Task: estimate the ML-r²SCAN result for InTaF6 (space group R-3m).
Answer: valence-band hole effective mass 1.7 m_0

Q: What does ML-r²SCAN give for Ca2ZnAs2 (space group P63mc)?
A: The valence-band hole effective mass is 0.4 m_0.

Q: What does ML-r²SCAN+rVV10 give for Na$_6$CaAl$_2$As$_4$ (space group P1, No. 1)?
A: The valence-band hole effective mass is 1.4 m_0.

Q: What does ML-r²SCAN+U give for Pd$_3$MgMn$_4$O$_{12}$ (space group P2$_1$, No. 4)?
A: The valence-band hole effective mass is 4 m_0.

Q: What does ML-r²SCAN give for calcium metaantimonate (space group P4/mmm, No. 123)?
A: The valence-band hole effective mass is 2.0 m_0.

Task: estimate the ML-r²SCAN+U result for Rb$_3$ZnNi$_2$F$_9$ (space group P-3m1, No. 164).
Answer: valence-band hole effective mass 10 m_0

Task: estimate the ML-HSE06 with spin-orbit coupling where it matters, averaged at 300 K, over all directions result for Ba$_2$S$_3$ (space group P2$_1$/c, No. 14) (carriers: holes).
Answer: average hole effective mass (HSE06) 2.0 m_0

Q: What does ML-r²SCAN give for Fr$_2$Bi$_5$Sb$_3$F$_{30}$ (space group P-31c, No. 163)?
A: The valence-band hole effective mass is 6 m_0.

Task: estimate the ML-r²SCAN+U+rVV10 result for Rb$_2$NaTiBr$_6$ (space group P4/mmm, No. 123).
Answer: valence-band hole effective mass 5 m_0

Q: What does ML-r²SCAN+rVV10 give for Li(CO)(HSO$_4$) (space group P2$_1$/c, No. 14)?
A: The valence-band hole effective mass is 15 m_0.

Task: estimate the ML-r²SCAN result for Li$_4$Be$_3$(PO$_4$)$_3$N (space group P-43n, No. 218).
Answer: valence-band hole effective mass 14 m_0

Q: What does ML-r²SCAN+rVV10 give for C9H9Cl3 (space group P-1)?
A: The valence-band hole effective mass is 5 m_0.